Surrogate-model predictions

Task: estimate the ML-estimated r2SCAN+rVV10 result for FePt(001)/TaAs(101).
Answer: work of separation 4.2 J/m²